A fitted model's guesses for real and hypothetical materials (not calculations)

With ML-r²SCAN, quasi-harmonic to first order, we obtain for Zn$_{22}$Ni$_3$ in C2/m an average linear CTE at 300 K (r2SCAN) of 19.2 ×10⁻⁶ K⁻¹. With ML-DFT (r2SCAN), we obtain for AuYSrBa$_2$ in P4/mmm a ΔE$_f$ of -0.27 eV atom⁻¹. Calculations on the SnMgAs$_2$(110) surface in I$\bar{4}$2d with ML-RPBE yield an energy of adsorption of CH$_3$ (GGA-RPBE) of 0.57 eV. With ML-hybrid DFT (HSE06), we obtain for MgHgTe$_2$ in I$\bar{4}$2d a clamped-ion dielectric permittivity ε(∞) of 7.23. With ML-r²SCAN+rVV10, we obtain for amorphous 48TiO$_2$-30SrO-16HfO$_2$-6SiO$_2$ (mol%) (remark: a learned potential made the glass) a Young's modulus of elasticity of 90 GPa. With ML-DFT (r2SCAN), we obtain for Ru$_6$TlAl$_6$La$_3$Ca$_3$ in P3m1 a ΔE$_f$ of -0.44 eV atom⁻¹. Calculations on K3Si(NO3)F6 in P63/mmc with ML-DFT (r2SCAN) yield an estimated VBM–CBM gap of 4.00 eV. Calculations on the GaN(000$\bar{1}$)–Hf$_5$Ge$_3$ interface with ML-r²SCAN with HSE06 band edges (remark: this method failed a lab check) yield a barrier height Φ$_{Bn}$ of 0.89 eV. With ML-DFT (r2SCAN), we obtain for Sn$_7$Ge$_{15}$IrO$_{48}$As in P1 a low-frequency dielectric constant of 8.3. Calculations on the PuBiK$_2$O$_6$(111) surface in Fm$\bar{3}$m (from the bulk band edges) with ML-r²SCAN+U yield an ionization energy of 4.53 eV. With ML-r²SCAN+rVV10, we obtain for LaSrAsS in R3m an electron effective mass of 0.37 m_e. With ML-DFT (r2SCAN), we obtain for amorphous 40.8Ta$_2$O$_5$-46.2GeO$_2$-13.1Al$_2$O$_3$ (mol%) (remark: a learned potential made the glass) a static relative permittivity of 11.8. With ML-DFT (r2SCAN), we obtain for Rh$_3$Ta in I4/mmm an intrinsic resistivity at 300 K of 10.9 micro-ohm cm. Calculations on Pt(001)/W$_2$C(101) (ζ-Fe2N type) with ML-r²SCAN+rVV10 (remark: this method failed a lab check) yield a reversible work per unit area to separate the interface into two free surfaces of 4.72 J m-2. With ML-r²SCAN+U, we obtain for SnMnY$_2$O$_6$ in R3 a shear modulus μ of 58 GPa. With ML-r²SCAN+rVV10, we obtain for Re(0001)/Zr-terminated CaZrO$_3$(010) (orthorhombic perovskite type) (remark: this method failed a lab check) a reversible work per unit area to separate the interface into two free surfaces of 1.73 J m-2. With ML-DFT (r2SCAN), we obtain for RhLi$_3$Si$_2$O$_7$ in P$\bar{1}$ a shear modulus μ of 57 GPa. With ML-hybrid DFT (HSE06), we obtain for Ra3H2Si2O6 in P-1 an estimated VBM–CBM gap of 5.68 eV. With ML-DFT (r2SCAN), we obtain for SnP$_2$ in Pna2$_1$ a low-frequency dielectric constant of 13.7. Calculations on Cu2Mg11O13 in C2/m with ML-r²SCAN+D4 yield an estimated VBM–CBM gap of 0.99 eV. With ML-hybrid DFT (HSE06), we obtain for CaK$_2$CO$_4$ in P2/m an estimated VBM–CBM gap of 5.61 eV. Calculations on Nb$_5$N$_6$(0001) with a CuS(0001) overlayer with ML-r²SCAN+rVV10 (remark: this method failed a lab check) yield a work per unit area to separate the interface into two free surfaces of 2.34 J m-2. With ML-r²SCAN and HSE06, we obtain for Cu$_2$BaSi$_2$O$_7$ in Pnma a low-frequency dielectric constant of 8.2. With ML-DFT (r2SCAN), we obtain for Al2SiO5 in Cmc21 a B$_0$ of 137 GPa. Calculations on the BiZr$_2$LiC$_2$O$_2$(0001) surface in R$\bar{3}$m with ML-DFT (r2SCAN) yield a work function of 2.43 eV. With ML-hybrid DFT (HSE06), we obtain for Ti$_4$AgTe$_8$ in F$\bar{4}$3m an estimated VBM–CBM gap of 0.00 eV. With ML-r²SCAN+rVV10 with HSE06 band edges, we obtain for the Au(111)–monolayer TiS$_3$ interface (remark: this method failed a lab check) a barrier height Φ$_{Bn}$ of 0.28 eV. Calculations on a-Ge$_{14}$S$_{86}$ with ML-r²SCAN with HSE06's shift (remark: a learned potential made the glass; this method failed a lab check) yield an estimated Tauc optical gap of 2.45 eV. Calculations on the (10-10) surface of Be4TeO7 in P63mc with ML-r²SCAN+U yield a surface energy γ of 1.49 J m-2. Calculations on the In$_{0.5625}$Ga$_{0.4375}$As$_{0.8125}$Sb$_{0.1875}$/InSb$_{0.1875}$As$_{0.8125}$ heterojunction, (110) orientation, at the in-plane lattice constant of GaSb with ML-HSE06 + SOC (remark: this method failed a lab check) yield a ΔE$_v$ (In$_{0.5625}$Ga$_{0.4375}$As$_{0.8125}$Sb$_{0.1875}$ relative to InAs$_{0.8125}$Sb$_{0.1875}$) of 0.01 eV. Calculations on the InGaAs$_2$(001)–YIn$_3$ interface with ML-r²SCAN with HSE06 band edges (remark: this method failed a lab check) yield a barrier height Φ$_{Bn}$ of -0.41 eV. With ML-r²SCAN with HSE06 band edges, we obtain for Cr3Ge on InP(110) (remark: this method failed a lab check) a barrier height Φ$_{Bn}$ of 0.29 eV.